ML-r2SCAN gives BiAs3O9 (space group C2221) a high-frequency relative permittivity of 3.55.

ML-r2SCAN predicts that Ra2SiHfO6 (space group Fm-3m, cubic) has an optical dielectric constant calculated with r2SCAN of 4.38.

ML-r2SCAN gives AgCdAlTe3 (space group Cm, monoclinic) an optical dielectric constant calculated with r2SCAN of 7.74.

ML-HSE06 predicts that BaSn4Sb2Pb3S12 (space group P2_1/m, monoclinic) has a high-frequency relative permittivity of 9.6.

ML-r2SCAN predicts that Ba3AlIn2RuO11 (space group Cm) has a high-frequency relative permittivity of 7.12.

ML-HSE06 predicts that K4CuSi2O7 (space group P-1, triclinic) has a high-frequency relative permittivity of 2.49.

ML-r2SCAN predicts that RbBe2SiN3O9 (space group C2/m, monoclinic) has a high-frequency relative permittivity of 2.38.

ML-r2SCAN predicts that K4NiO3 (space group Cc) has an optical dielectric constant calculated with r2SCAN of 3.08.